Estimated by a model fitted to DFT

* P21/m TaSe3(10-1) on P63/mmc NiAs(10-11): ML-predicted r2SCAN+rVV10 work of separation 0.8 J/m2
* Li2ZrF6(10-11) with a Sr2Ge(100) overlayer: ML-predicted r2SCAN+rVV10 work of separation 0.4 J/m2
* LaGa2(0001) with a Hf(0001) overlayer: ML-predicted r2SCAN+rVV10 work of separation 3.4 J/m2
* Ge4As2Te7(0001) with a Ta2Te3(20-1) overlayer: ML-predicted r2SCAN+rVV10 (remark: this method failed a lab check: work of separation) work of separation 0.3 J/m2